Machine-learning estimates, not calculations

When P6/mmm NbAu2(11-20) on P4/nmm LaOBr(001) is calculated with ML-predicted r2SCAN+rVV10 (remark: this method failed a lab check: work of separation), the interfacial work of separation is 0.7 J/m².
When orthorhombic BiCuS₂(001) covered by cubic scandium monosulfide (100) is calculated with ML-predicted r2SCAN+rVV10 (remark: this method failed a lab check: work of separation), the interfacial work of separation is 1.1 J/m².
We ran ML-predicted r2SCAN+rVV10 on triclinic HZO(001) [baddeleyite (001)] covered by cubic zirconium dodecaboride (100) (remark: this method failed a lab check: work of separation) and found that its interfacial work of separation is 2.5 J/m².
We ran ML-predicted r2SCAN+rVV10 on the chromium(110)/lithium oxide (111) interface (remark: this method failed a lab check: a work of adhesion's change between two substrates) and found that its interfacial work of separation is 0.6 J/m².